ML-DD-RSH-CAM gives an Al-for-Zn substitution (Al_{Zn}) in ordered Cd0.2Zn0.8Se0.8S0.2 (space group Imm2) (remark: further charges may be stable) a transition level above valence band (+1/0) of 2.9 eV.

ML-HSE06 predicts that Ba2GaPaO6 (space group I4/mmm) has a predicted band gap of 5.1 eV.

an ML model of the study of a defect (r2SCAN, against HSE06's band edges) predicts that a Ca interstitial defect (Ca_{i}) in Sc3IrO6 (scandium iridium oxide) (space group R-3) (remark: further charges may be stable) has a defect's formation energy in mid-gap, under the growth that favours it of 4.9 eV.

ML-r2SCAN+rVV10 predicts that LuSc2Se6 (space group P-3m1) has a bulk modulus of 36 GPa.

ML-r2SCAN gives the intermetallic Zr2RhCu3 (11-20) surface (space group R-3m) a work function of 4.2 eV.

ML-r2SCAN gives amorphous Si0.58Sc0.24La0.18O1.15N0.43 (remark: a learned potential made the glass) a formation energy of -2.7 eV/atom.

an ML model of a dielectric-dependent hybrid with spin–orbit coupling predicts that β-Al0.25Ga1.75O3/β-Al0.5In0.5GaO3 on β-Al0.5Ga1.5O3(001) (remark: this method failed a lab check) has a hole barrier from the first layer into the second of -0.3 eV.

ML-r2SCAN predicts that Cu3MnSe4 (copper manganese selenide) (space group I-42m) has a predicted band gap of 0.0 eV.

ML-r2SCAN predicts that Mo6PdRh2Au9 (space group I-4m2) has a plasma frequency of 3.4 eV.

an ML model of the study of adsorption in HSE06+D4 (starting from r2SCAN's structures) predicts that a (0 0 1) slab of CaRu2Si2 (calcium ruthenium silicide) (space group I4/mmm) has an adsorption energy of CO by HSE06+D4 of -1.3 eV.

ML-r2SCAN predicts that the (0001) surface of CuAu (space group P63/mmc) has a work function of 4.9 eV.

ML-r2SCAN predicts that Pt3Sr on amorphous HfSiO4 (remark: a learned potential made the glass) has a unrelaxed work of separation of 1.4 J/m².

ML-r2SCAN+rVV10 predicts that a (-1 1 1) slab of Ca6Cu3IrF24 (calcium copper iridium fluoride) (space group P1) has a surface energy of 0.5 J/m².

an ML model of a dielectric-dependent hybrid with spin–orbit coupling gives the junction between KTa0.25Nb0.75O3 and Ba0.5Sr0.5Sn0.25Ti0.75O3, pseudomorphic on SrTiO3(001) (remark: this method failed a lab check) a hole barrier from the first layer into the second of -0.1 eV.

ML-r2SCAN+rVV10 predicts that C10H6N4O5Zn (space group P-1) has a hole mass of 10 m_e.

ML-HSE06 gives LiYTe2 (lithium yttrium telluride) (space group P3m1) a predicted band gap of 2.0 eV.